# Surrogate-model predictions for real and hypothetical materials (not calculations)

We ran ML-DFT-r2SCAN on the (100) face of orthorhombic MnFe2O5 (Pnnm) (from the bulk band edges) and found that its ionisation energy is 6.48 eV.

When migration of the Sr vacancy in tetragonal strontium molybdate (I41/a) (ion charge: 2, path: the easiest) is calculated with ML-HSE06 on a learned potential's paths, the barrier height for migration is 1.84 eV.

We ran ML-r²SCAN with hybrid band edges on a-ZrTiO4 in contact with 4H-SiC (remark: a learned potential made the glass; this method failed a lab check) and found that its ΔEc (barrier for electrons) is -0.20 eV.

When Hf12.3Ti10.2Zr7.4Ca5.3O64.9 glass is calculated with ML-r²SCAN with HSE06's shift (remark: a learned potential made the glass; this method failed a lab check), the predicted Tauc bandgap Eg is 4.44 eV.

We ran ML-r²SCAN+rVV10 with HSE06 band edges on I4/mmm Pr2O2Te(103) on Pm-3m BaSnO3(110) (remark: 4f levels left out) and found that its VBM of Pr2O2Te relative to BaSnO3 is 2.66 eV.

We ran ML-r²SCAN on a learned potential's paths on Ga migration by the interstitial mechanism in Sr2Ga3Cu (P1) (path: the easiest) and found that its barrier height for migration is 0.45 eV.

We ran ML-DFT-r2SCAN on AlZn3GeIr4 (P-4m2) and found that its Drude plasma energy ħΩ_p is 5.41 eV.

When NbAsIr6 (P4/mmm) is calculated with ML-DFT-r2SCAN, the Drude plasma energy ħΩ_p is 4.64 eV.